Estimated by a model fitted to DFT

estimated r2SCAN+rVV10 run on P-6m2 NbN(10-10) on F-43m TiPtGe(100) (remark: this method failed a lab check: work of separation) finished: work of separation = 2.26 J m-2
estimated r2SCAN+rVV10 run on TmIn₃(100) (Pm3̄m) deposited on Ir(110) (Fm3̄m) finished: work of separation = 4.12 J m-2
estimated r2SCAN+rVV10 run on SrCl₂(110) (Fm3̄m) deposited on SrO(100) (Fm3̄m) finished: work of separation = 0.58 J m-2
estimated r2SCAN+rVV10 run on P3121 Te(10-10) on P4/nmm LaOF(001) finished: work of separation = 0.3 J m-2
estimated r2SCAN+rVV10 run on ThTe(111) (Pm3̄m) deposited on TiIr₃(100) (Pm3̄m) finished: work of separation = 4.05 J m-2
estimated r2SCAN+rVV10 run on YbPd(110) (Pm3̄m) deposited on Ta(110) (Im3̄m) finished: work of separation = 3.39 J m-2
estimated r2SCAN+rVV10 run on PtSn(101̄0) (P6₃/mmc) deposited on SrSn(111) (Cmcm) finished: work of separation = 1.52 J m-2
estimated r2SCAN+rVV10 run on P63/mmc Ta2GaC(0001) on Pm-3m CuAu3(111) finished: work of separation = 4.08 J m-2
estimated r2SCAN+rVV10 run on Au(001) coating on LiGaO₂(100) (β-NaFeO2 type) (remark: this method failed a lab check: a work of adhesion's change between two substrates) finished: work of separation = 1.37 J m-2
estimated r2SCAN+rVV10 run on Sr₂Ta₂O₇(010) (Cmcm) deposited on CaH₂(011) (Pnma) finished: work of separation = 0.98 J m-2
estimated r2SCAN+rVV10 run on SnF₃(100) (Fm3̄m) deposited on FeAs₂(101) (Pnnm) finished: work of separation = 0.54 J m-2
estimated r2SCAN+rVV10 run on Pnnm PtGe2(110) on P-6m2 WC(10-10) finished: work of separation = 2.41 J m-2
estimated r2SCAN+rVV10 run on Sb₂Se₃(101) (Pnma) deposited on SrF₂(110) (Fm3̄m) finished: work of separation = 0.22 J m-2
estimated r2SCAN+rVV10 run on Ru₂Si(010) (Pnma) deposited on NbB(001) (Cmcm) finished: work of separation = 4.68 J m-2
estimated r2SCAN+rVV10 run on Ge(111) (Fd3̄m) deposited on CdS(0001)A (P6₃mc) finished: work of separation = 1.21 J m-2
estimated r2SCAN+rVV10 run on NiMnSb(111) (F4̄3m) deposited on W(111) (Pm3̄n) finished: work of separation = 4.89 J m-2
estimated r2SCAN+rVV10 run on V₃Sb(111) (Pm3̄n) deposited on Bi₂Ru₂O₇(111) (Fd3̄m) finished: work of separation = 4.34 J m-2
estimated r2SCAN+rVV10 run on V₃Sn(100) (Pm3̄n) deposited on Cu₃NbS₄(100) (P4̄3m) (remark: this method failed a lab check: work of separation) finished: work of separation = 1.75 J m-2
estimated r2SCAN+rVV10 run on Ni₂Si(100) (Pnma) deposited on WN(0001) (P6̄m2) finished: work of separation = 4.9 J m-2
estimated r2SCAN+rVV10 run on Pm-3m LaPb3(111) on R-3m Ba3Nb2O8(0001) (remark: this method failed a lab check: work of separation) finished: work of separation = 0.54 J m-2
estimated r2SCAN+rVV10 run on P63/mmc CuS(0001) on I4/mmm Mn3Ga(001) finished: work of separation = 3.24 J m-2
estimated r2SCAN+rVV10 run on Pd(001) coating on WC-ended W₂C(110) (ζ-Fe2N type) (remark: this method has passed no lab check, and failed one on pairs that react) finished: work of separation = 4.17 J m-2
estimated r2SCAN+rVV10 run on Ti₉Se₂(100) (Pbam) deposited on CaWO₄(112) (I4₁/a) (remark: this method failed a lab check: work of separation) finished: work of separation = 2.15 J m-2
estimated r2SCAN+rVV10 run on Cmcm ZrSi2(021) on P21/c Bi2O3(10-1) (remark: this method failed a lab check: work of separation) finished: work of separation = 0.81 J m-2
estimated r2SCAN+rVV10 run on NbGe₂(101̄0) (P6₂22) deposited on YB₂(112̄0) (P6/mmm) finished: work of separation = 3.15 J m-2
estimated r2SCAN+rVV10 run on Sn(100) coating on BaSO₄(100) (baryte type) (remark: this method failed a lab check: a work of adhesion's change between two substrates) finished: work of separation = 0.37 J m-2
estimated r2SCAN+rVV10 run on Cc Cu2SiS3(010) on Pnma ScAlO3(100) finished: work of separation = 1.53 J m-2
estimated r2SCAN+rVV10 run on Ti₃AlC(100) (Pm3̄m) deposited on ZnF₂(100) (P4₂/mnm) (remark: this method failed a lab check: work of separation) finished: work of separation = 1.74 J m-2
estimated r2SCAN+rVV10 run on Pnma Sb2S3(100) on F-43m ThNiSn(110) finished: work of separation = 1.86 J m-2
estimated r2SCAN+rVV10 run on Fm-3m Pd(111) on Fd-3m YNi2(111) finished: work of separation = 4.06 J m-2
estimated r2SCAN+rVV10 run on P63/mmc La(0001) on I4/mmm TiGa3(001) finished: work of separation = 2.66 J m-2
estimated r2SCAN+rVV10 run on Sb₂Se₃(100) (Pnma) deposited on Ga₂AsP(001) (P4̄m2) [zincblende (100)] finished: work of separation = 0.4 J m-2